Rough figures, taken from calculations and perturbed at random

| Crystal | Symmetry | Case | Method | Migration barrier (along [0 0 1]) [eV] |
|---|---|---|---|---|
| HfSiO4 | I41/amd | interstitial beryllium (Be_{i}) diffusion, zircon-type, 2+ charge state | approximate DFT-HSE06 | 0.48 |